Formula	Symmetry	Theory	Result
Mg₂Si₂Sn₄Sb₃As₁₁	P2₁, no. 4	ML-DFT-r2SCAN	lattice vibrational free energy at 100 K 24 meV/atom
CdSnAs₂(110) deposited on BeTe(110)	-	ML-r2SCAN+rVV10	interfacial dipole 0.0 eV
HfCu₃	Pm3̄m, no. 221	ML-DFT-r2SCAN	Debye temperature from the mean phonon frequency 279 K
O₃AuAl₂	P4/mmm, no. 123	ML-DFT-r2SCAN	DOS at the Fermi level 0.09 per eV per atom